Estimated by a model fitted to DFT

| Crystal | System | Functional | Pairing energy (isolated defects minus complex) for C_{Hf}^••• + Sn_{Hf}^× → (C_{Hf}-Sn_{Hf})^••• [eV] |
|---|---|---|---|
| baddeleyite-type hafnium dioxide | pair made of a Sn-for-Hf substitution and a C-for-Hf substitution | ML-estimated DFT-HSE06 | 0.47 |